Estimated by a model fitted to DFT

Im-3m Na(110) on I41/a CaMoO4(112) by ML-estimated r2SCAN+rVV10 (remark: this method failed a lab check: work of separation) → work of separation W_sep 0.79 J m⁻²
tetragonal Ba2OTe(001)/orthorhombic antiperovskite Sr3SiO(010) junction by ML-estimated r2SCAN+rVV10 → work of separation W_sep 0.68 J m⁻²
orthorhombic PtGe2(110)/cubic CaS(100) junction by ML-estimated r2SCAN+rVV10 (remark: this method failed a lab check: work of separation) → work of separation W_sep 0.54 J m⁻²
hexagonal La(0001)/tetragonal Zr2Si(101) junction by ML-estimated r2SCAN+rVV10 → work of separation W_sep 2.55 J m⁻²